Estimated by a model fitted to DFT

formula; space group; case; functional; remark; result
monoclinic HfO2; #14; vacancy–Li defect pair (v(O)–Li(i)); ML-predicted HSE06; shallow levels aren't counted; ε(0/-1) − Ev 5.16 eV
β-Ga2O3; -; Y–N defect pair (Y(Ga)–N(i)); ML-predicted HSE06; shallow levels aren't counted; ε(+1/0) − Ev 2.3 eV
4H-SiC; P63mc; Al on Si's site next to Be on C's site; ML-estimated HSE06; shallow levels aren't counted; ε(+1/0) − Ev 0.4 eV
ordered Hf0.5Zr0.5O2; #7; Re–Ti defect pair (ReHf–TiHf), alloy in an ordered configuration; ML-HSE06; shallow levels aren't counted; ε(+2/+1) − Ev 2.71 eV
monoclinic ZrO2; P21/c; S on O's site next to interstitial F; surrogate HSE06; shallow levels aren't counted; ε(+3/+1) − Ev 1.6 eV
α-quartz SiO2; P3221; Se on O's site next to interstitial K; surrogate HSE06; shallow levels aren't counted; ε(+2/+1) − Ev 0.65 eV
wurtzite ZnO; P63mc; vacancy of Zn next to interstitial N; ML-HSE06; shallow levels aren't counted; ε(+2/+1) − Ev 0.55 eV
ZrSiO4; I41/amd; interstitial Be next to interstitial Cu; ML-estimated HSE06; shallow levels aren't counted; ε(+1/-1) − Ev 5.55 eV
GaN; -; As–Fe defect pair (AsGa–FeGa); estimated HSE06; shallow levels aren't counted; ε(+2/+1) − Ev 1.78 eV
Si; -; C–Si defect pair (C(i)–Si(i)); ML-HSE06; shallow levels aren't counted; ε(+1/0) − Ev 0.57 eV
A-La2O3; -; Hf–Hf defect pair (HfLa–HfLa); estimated HSE06; shallow levels aren't counted; ε(0/-1) − Ev 4.96 eV
c-In2O3; -; Ta–vacancy defect pair (TaIn–VIn); surrogate HSE06; shallow levels aren't counted; ε(+2/-1) − Ev 1.45 eV
cubic diamond (C); -; Si–Cl defect pair (Si(C)–Cl(i)); ML-estimated HSE06; shallow levels aren't counted; ε(+1/0) − Ev 2.98 eV
sinoite (Si2N2O); -; Cl–vacancy defect pair (ClN–VSi); estimated HSE06; shallow levels aren't counted; ε(-3/-4) − Ev 5.79 eV
α-Al2O3; R-3c; Ca on Al's site next to Sn on Al's site; ML-HSE06; shallow levels aren't counted; ε(+1/0) − Ev 0.66 eV
rutile GeO2; P42/mnm; P on O's site next to Te on O's site; ML-estimated HSE06; shallow levels aren't counted; ε(+5/+3) − Ev 0.8 eV
cubic Sc2O3; #206; defect pair of a Li interstitial defect and a vanadium interstitial defect; estimated HSE06; shallow levels aren't counted; ε(+4/+3) − Ev 2.17 eV
AlN; -; Fe–Zr defect pair (FeAl–ZrAl); surrogate HSE06; shallow levels aren't counted; ε(+1/0) − Ev 2.61 eV
HfSiO4; #141; Be–Mn defect pair (Be(Hf)–Mn(i)); estimated HSE06; shallow levels aren't counted; ε(-1/-2) − Ev 5.76 eV